Values estimated by a neural network.

Tl(0001) on PdSi(011) (MnP structure) by ML-r2SCAN+rVV10 (remark: this method failed a lab check) -> W_sep 1.38 J/m^2
Ga-terminated Ti2GaC(0001) covered by Sb(0001) by ML-r2SCAN+rVV10 (remark: this method failed a lab check) -> W_sep 0.82 J/m^2
Ta(110) on VC(110) (rock salt structure) by ML-r2SCAN+rVV10 (remark: this method failed a lab check) -> W_sep 5.74 J/m^2
Pt(001) on IrSi(010) (MnP structure) by ML-r2SCAN+rVV10 (remark: this method failed a lab check) -> W_sep 4.45 J/m^2